Machine-learning estimates, not calculations

tetragonal Th2N2Te (101) on orthorhombic TlAgTe (100) / ML-estimated r²SCAN+rVV10 / ideal work of separation 0.79 J/m²
MgCu2-type HfMo2 (111) on hexagonal magnesium (10-10) / ML-estimated r²SCAN+rVV10 / ideal work of separation 3.43 J/m²